Calculated results with some random noise added

When Pt(i) carrying total charge +2 in LiTaO3 [R3c] (rhombohedral) is calculated with approximate HSE06, the migration barrier (in all three dimensions) is 1.17 eV.

When vacancy-assisted Hf on Ge sites (with V_Ge), q = -4 in GeO2 (rutile) is calculated with approximate r2SCAN, the kinetic barrier to long-range diffusion (along [1 1 0]) is 3.31 eV.